Task: estimate the ML-DFT (r2SCAN) result for Ni3O2 (space group Fddd, orthorhombic).
Answer: heat of formation -0.7 eV per atom

Task: estimate the ML-DFT (r2SCAN) result for Ba3MgO4 (space group Cmcm, orthorhombic).
Answer: compression modulus 74 GPa

Task: estimate the ML-DFT (r2SCAN) result for HfW2 on SiGe(110).
Answer: interfacial energy σ 0.4 J m-2

Q: What does ML-r2SCAN+rVV10 with HSE06 band edges give for Pm-3m LaSn3(111) on P-4m2 InGaAs2(100) [zincblende (110)] (remark: this method failed a lab check)?
A: The electron Schottky barrier is 0.1 eV.

Task: estimate the ML-DFT (r2SCAN) result for BaVPt10W3 (space group P2_13, cubic).
Answer: predicted bandgap 0.0 eV

Task: estimate the ML-r2SCAN+rVV10 result for the (10-1) surface of Na6Sn5Bi10Au9 (space group C2).
Answer: surface energy per unit area 0.5 J m-2

Q: What does ML-DFT (r2SCAN) give for LiAg2PO4 (space group I-4, tetragonal) (remark: without LO-TO splitting)?
A: The ω_max(Γ) is 980 1/cm.

Q: What does ML-DFT (r2SCAN) give for BaMo6O6 (space group P-6, hexagonal)?
A: The heat of formation is -1.7 eV per atom.

Q: What does ML-r2SCAN with hybrid band edges give for the 4H-SiC–amorphous Mg0.6Lu0.4O1.03N0.11 interface (remark: a learned potential made the glass; this method failed a lab check)?
A: The conduction-edge offset (barrier for electrons) is -0.2 eV.

Q: What does ML-DFT (r2SCAN) give for MgGaAlS4 (space group Pnma)?
A: The optical dielectric constant calculated with r2SCAN is 5.0.

Task: estimate the ML-r2SCAN+rVV10 result for a P4_2/mnm SnO2 (101)/P4/nmm AgLaOS (001) stack (remark: this method failed a lab check).
Answer: work of separation 0.9 J m-2

Q: What does ML-DFT (r2SCAN) give for largely disordered LuHf/amorphous SiO2 (remark: a learned potential made the glass; this method failed a lab check)?
A: The effective work function of the metal on the dielectric is 3.3 eV.

Q: What does ML-DD-r2SCANH with spin-orbit coupling give for RhFeSe3 (space group R3m, rhombohedral)?
A: The predicted bandgap is 0.5 eV.

Q: What does ML-hybrid DFT (HSE06) give for Al_{Mg} in MgCd3Te4 (space group I-42m, tetragonal) (remark: further charges may be stable)?
A: The ε(0/+1) − Ev is 2.0 eV.

Q: What does ML-DFT (r2SCAN) give for Bi4TaO8F (space group P4/mmm, tetragonal)?
A: The effective mass of electrons is 0.4 mₑ.

Q: What does ML-HSE06 with spin–orbit coupling give for the Ga0.5625Al0.4375Sb–AlSb0.6875As0.3125 heterointerface, pseudomorphic on InAs0.5625Sb0.4375(001) (remark: this method failed a lab check)?
A: The VBM of the first layer relative to the second layer is 0.3 eV.

Task: estimate the ML-r2SCAN+rVV10 result for a-Ga19Te24S57 (remark: a learned potential made the glass).
Answer: dens. 3.8 g/cm3

Q: What does ML-r2SCAN+rVV10 give for Rh (001) in contact with rock salt-type ZrC (001) (remark: this method failed a lab check)?
A: The work of separation is 3.8 J m-2.

Q: What does ML-r2SCAN+rVV10 give for Be4Se3S (space group R3m, rhombohedral)?
A: The shear modulus is 59 GPa.

Q: What does ML-DFT (r2SCAN) give for PrAsO3 (space group Pnma, orthorhombic)?
A: The isotope-pure κph at T = 300 K, averaged over directions (BTE, r2SCAN) is 5 W/mK.

Q: What does ML-r2SCAN with HSE06 band edges give for a ZrSi/ZnO (0001) Schottky contact (remark: this method failed a lab check)?
A: The electron Schottky barrier is -0.8 eV.

Q: What does ML-DFT (r2SCAN) give for Sc2Pt3Sn (space group P-3m1, trigonal)?
A: The plasma energy is 4.0 eV.

Task: estimate the ML-DFT (r2SCAN) result for CrTe3O12 (space group P1, triclinic).
Answer: effective mass of holes 7 mₑ

Q: What does ML-r2SCAN with HSE06's shift give for a-Ga19Ge29As25S27 (remark: a learned potential made the glass; this method failed a lab check)?
A: The predicted optical band gap (Tauc) is 0.8 eV.

Task: estimate the ML-DFT (r2SCAN) result for Ho3Cu4Sn4 (space group Immm).
Answer: plasma energy 3.2 eV

Task: estimate the ML-r2SCAN+rVV10 result for KSi3As3 (space group Pbam).
Answer: orientation-averaged linear expansion coefficient α(300 K) 14 10⁻⁶/K

Q: What does ML-r2SCAN+rVV10 give for SbNi3Te2 (space group Cmcm, orthorhombic)?
A: The heat of formation is -0.2 eV per atom.

Q: What does an ML model of the study of adsorption in HSE06+D4 (starting from r2SCAN's structures) give for the (111) surface of CaLa2ZnO5 (space group I4/mcm)?
A: The energy of adsorption of CO from the D4-corrected HSE06 hybrid functional is -0.9 eV.

Q: What does ML-r2SCAN and r2SCAN+rVV10 give for CaBi2SO3 (space group P2/m, monoclinic)?
A: The total (electronic + ionic) dielectric constant is 43.

Q: What does ML-r2SCAN with HSE06 band edges give for ScGe on Ge(111) (remark: this method failed a lab check)?
A: The electron Schottky barrier is 0.5 eV.

Q: What does ML-DFT (PBEsol) give for Ca2Pt2Si (space group C2/c)?
A: The shear modulus is 40 GPa.

Q: What does ML-DFT (r2SCAN) give for Ir3Si/amorphous HfSiO4 (remark: a learned potential made the glass; this method failed a lab check)?
A: The effective work function of the metal on the dielectric is 5.0 eV.